In place of calculations or measurements, all entries below give a machine-learned model's estimate of what the named method would yield. Some random noise has been added.

Note on the Na<sub>i</sub>–F<sub>i</sub> pair in diamond-cubic germanium (Fd-3m, no. 227): binding energy of the complex (positive = bound) for neutral defects with estimated DFT-HSE06 is 1.15 eV.
Estimated DFT-r2SCAN puts the work of separation (relaxed separated slabs minus the joined interface, per unit area, with the impurity on its preferred side) for the La (111)/HfC (001) interface with 1.3e15 atoms/cm² of C (remark: not checked against measurements) at 0.9 J m-2.
For W on Ga's site next to interstitial Ta in InGaZnO4 (P2/m, an ordered alloy), the binding energy Eb for neutral defects (energy cost of separating the pair) expected from estimated DFT-HSE06 is -0.3 eV.
For a system consisting of interstitial Pt in the interfacial region of Y2Au (relaxed from COD 2018284)/SiGe (001) (remark: an idealized interface), the estimated DFT-r2SCAN segregation energy is -2.89 eV.
Estimated association energy (neutral pair from neutral constituents, > 0 is attractive) for an interstitial cobalt atom complexed with an interstitial sodium atom in InP (indium phosphide) (estimated DFT-HSE06): about 0.48 eV.
Estimated DFT-r2SCAN predicts the segregation energy (best interface site versus semiconductor bulk, negative values favour pile-up) for substitutional As where Sc3Si5 meets Ge (001) (remark: an idealized interface) to be -1.40 eV.
For the amorphous Zn0.7Zr0.3O1.3/Si (001) interface with an interstitial Mn atom (remark: an idealized interface; a learned potential made the glass), the estimated DFT-r2SCAN segregation energy (energy change on moving the dopant from inside the semiconductor to its most stable interface site) is 0.0 eV.
